Surrogate-model predictions

Within surrogate DFT-HSE06, diffusion of the Al(In)-V(In) complex in zinc-blende indium phosphide (triply negative) is found to have a migration barrier of 2.32 eV. Migration of the W interstitial in polar orthorhombic hafnia (net charge +4) was studied in estimated DFT-r2SCAN, where its migration barrier equals 2.66 eV. Within surrogate DFT-r2SCAN, Mo migration by the interstitial mechanism in ZrO2 in P21/c (monoclinic, charge 0) is found to have a migration barrier of 2.6 eV. Within ML-DFT-r2SCAN, diffusion of the W(Si)-V(Si) complex in 3C-silicon carbide (doubly negative) is found to have a migration barrier of 4.22 eV. Within ML-estimated DFT-r2SCAN, diffusion of the P(Ge)-V(Ge) complex in diamond-cubic germanium (net charge 0) is found to have a migration barrier of 1.52 eV. Within ML-estimated DFT-HSE06, C migration by the vacancy mechanism in GeO2 in P3121 (α-quartz, on O's site, paired with a vacancy of O, charge +2) is found to have a migration barrier of 2.91 eV. N migration by the interstitial mechanism in GaP in F-43m (zinc-blende, charge +2) was studied in ML-estimated DFT-r2SCAN, where its migration barrier equals 1.49 eV. Within surrogate DFT-r2SCAN, diffusion of the Nb(Si)-V(Si) complex in diamond-cubic silicon (doubly negative) is found to have a migration barrier of 1.86 eV. H migration by the interstitial mechanism in SnO in P4/nmm (tetragonal, charge -1) was studied in estimated DFT-HSE06, where its migration barrier equals 0.53 eV.